- Yb3Si5 on O-terminated diamond(001): ML-r²SCAN interface energy -3.65 J/m²
- Mn3Ag5 in Cmmm: ML-PBEsol resistivity at 300 K 11.2 μΩ cm
- interface between Sn(100) and LaGaO3(120) (orthorhombic perovskite type): ML-r2SCAN+rVV10 (remark: this method failed a lab check) work of separation 0.71 J/m²
- Rh6GeSe in P4/mmm: ML-r²SCAN estimated band gap 0.00 eV
- PdTi gate on a-SiO2: ML-r²SCAN (remark: a learned potential made the glass; this method failed a lab check) effective work function 4.10 eV
- amorphous Sb69Sr31 oxide: ML-HSE06 (remark: a learned potential made the glass) estimated gap with tail states 3.79 eV
- SnO monolayer in contact with V(110): ML-r2SCAN+rVV10 with HSE06 band edges (remark: this method failed a lab check) electron barrier 1.65 eV
- CsKZn8Sb2Te6O32 in P-1: ML-r²SCAN formation energy -1.40 eV/atom
- non-crystalline As55Te45: ML-r2SCAN+rVV10 (remark: a learned potential made the glass) Young's modulus 20.7 GPa
- pyrochlore neodymium dititanate, fluorine on the oxygen site (F_O), in the growth environment that most promotes this defect: ML-r2SCAN with HSE06 band edges (remark: further charges may be stable) formation energy with Fermi level in mid gap -1.15 eV
- I impurity in Ni at T = 450 K: ML-r²SCAN free energy of segregation to grain boundaries -1.35 eV
- amorphous La65Sr26Nb9 oxide: ML-r²SCAN (remark: a learned potential made the glass) static dielectric constant 22.6